Estimates, from a fitted model

# ML-estimated band gap [eV]; ML-estimated melting point [K]
Mg0.95Hg0.05Er2S4 = 3.06 1900
Cu1.9Ag0.1HgSnS4 = 0.93 1100
LiBiSe2 = 0.21 1100
CsAsGe3O9 = 4.75 1400
Ge0.95Sn0.05Se = 1.12 820
KGeSb = 0.67 850
BaFeSeF = 1.74 1500
Hg2.8Cd0.2S2I2 = 2.19 730
RbH3C2S3 = 3.87 440
Na3Mn2Se4 = 2.06 1100
AgCu3RuSe4 = 0.55 1100
WZn0.7Cu0.3O4 = 2.71 1400
Cd(BiTe2)2 = 0.30 910
Hg7.5As3.8Sc0.2Cl6 = 1.74 610
Co2H2N11Cl9 = 3.38 380
tetragonal Hg0.9Zn0.1Al2S4 (I-4) = 3.24 1400